cubic sodium chloride (110) grown on tetragonal iron trigallide (101) by ML-r²SCAN+rVV10 with HSE06 band edges => valence band offset Ev(NaCl) − Ev(FeGa3) -3.97 eV
Ag2TiI6O18 (R-3) by ML-r2SCAN meta-GGA => r2SCAN-calculated ε_inf 4.75
W2Be15Mg15S32 (No. 8) by ML-r2SCAN meta-GGA (remark: without LO-TO splitting) => maximum zone-center phonon frequency (no LO-TO splitting) 604 cm⁻¹
BaPbCl4 (P4/mmm) by ML-r²SCAN+rVV10 => me* 0.52 m0
a-La0.67Al0.16Hf0.11Y0.06O0.88N0.45 by ML-r2SCAN meta-GGA (remark: a learned potential made the glass) => dielectric constant κ (static) 24.9
ZnCaRaTeO6 (No. 216) by ML-HSE06 hybrid DFT => predicted band gap 2.93 eV
CsCu3Se3 (P63/mcm) by ML-r²SCAN+rVV10 => plasma frequency 2.65 eV
Ag2HgIn (Pmmn) by ML-r²SCAN+rVV10 => rigidity modulus 20.6 GPa